Machine-learning estimates for possibly hypothetical materials.

With an ML model of a learned potential, we obtain for a-Si₂₅.₄Al₁₃.₁O₄₃.₇N₁₇.₈ a density of 2.67 g/cm³. Calculations on LiMg₅Co₂O₈ in Cc, no. 9 with ML-r2SCAN+U yield a shear modulus of 111 GPa. Calculations on In₂TeO₅ in Pnma, no. 62 with ML-r²SCAN yield a shear modulus of 59 GPa. With ML-r²SCAN, we obtain for Sr₂InTiS₅ in Cc, no. 9 a shear modulus of 26.1 GPa. Calculations on C12F14CuN4O4 in Fdd2 with ML-HSE06 yield an estimated band gap of 3.49 eV. With ML-r2SCAN with HSE06 band edges, we obtain for an interstitial hydrogen atom (Hᵢ) in V₂O₅ (vanadium pentoxide) in Cc, no. 9 (in the growth limit that most favours this defect) (remark: further charges may be stable) a formation energy with Fermi level in mid gap of -0.79 eV. With ML-r2SCAN+rVV10, we obtain for Nb₅Se₄(110) (I4/m) on top of PbBi₂S₄(100) (Pnma) (remark: this method failed a lab check) a work of separation of 0.63 J/m². Calculations on a-SrSe (atomic ratio Sr:Se = 18:82) with ML-r2SCAN+rVV10 (remark: a learned potential made the glass) yield a Young's modulus of 18.4 GPa. Calculations on Zr₆GaBa in Pm3̄, no. 200 with ML-r²SCAN yield a bulk modulus of 70 GPa. Calculations on the junction between NaTaO₃ and La₀.₅Y₀.₅Al₀.₇₅Sc₀.₂₅O₃ on KTaO₃(001) with an ML model of a dielectric-dependent hybrid+SOC (remark: this method failed a lab check) yield a hole barrier from the first layer into the second of 0.01 eV. Calculations on amorphous Al41Si26Ti19Zr14 oxide with ML-r2SCAN+rVV10 (remark: a learned potential made the glass) yield a Young's modulus of 111 GPa. With ML-r²SCAN, we obtain for the Zr₅Si₃/CdSe(101̄0) interface an interface energy of -0.21 J/m².